Rough figures, taken from calculations and perturbed at random

According to approximate HSE06, a missing Si atom paired with a V_Si vacancy in 4H-SiC (remark: v_Si–v_Si(0) can rearrange into a lower defect; v_Si can rearrange into a lower defect) has a binding energy (positive if they attract) (between neutral defects) of 0.79 eV.